compound & symmetry & case & method & remark & ionization potential [eV] \\
\hline
(010)-oriented BiSbH$_2$S$_2$O$_2$ surface & #2 & - & ML-r2SCAN+rVV10 & - & 5.54 \\
Cu2ZnSnSe4 & I-42m & (001) surface & ML-r²SCAN & - & 4.92 \\
KClO$_3$ (potassium chlorate(V)) & #11 & (010) facet & ML-r²SCAN & - & 7.01 \\
CsBiCl14 & P1 & (-121) surface & ML-r2SCAN+rVV10 & - & 7.08 \\
(001)-oriented CaSi$_2$O$_5$ surface & #15 & - & ML-r²SCAN & - & 6.05 \\
Na4Ca2MgSi2N6 & C2/m & (131) surface & ML-r²SCAN & - & 2.67 \\
(0001)-oriented DyCsSe$_2$ surface & #194 & - & ML-r2SCAN+rVV10 & 4f levels left out & 1.73 \\
(21-31)-oriented OsBa$_3$Rb$_2$Se$_4$O$_{16}$ surface & #148 & - & ML-r2SCAN+rVV10 & - & 3.76 \\
(10-11)-oriented CdHI surface & #166 & - & ML-r2SCAN+rVV10 & - & 6.23 \\
(100)-oriented Al$_3$ScTe$_6$ surface & #10 & - & ML-r2SCAN+rVV10 & - & 5.33 \\
K$_2$MoS$_4$ (potassium tetrathiomolybdate(VI)) & #227 & (110) facet & ML-r2SCAN+U+rVV10 & - & 5.30 \\
LiBe4P3 & I-4m2 & (112) surface & ML-r²SCAN & - & 4.69 \\